Surrogate-model predictions

diamond cubic Si, interstitial Cu next to interstitial K | surrogate HSE06 (remark: shallow levels aren't counted) | transition level below conduction band (+2/+1): 0.5 eV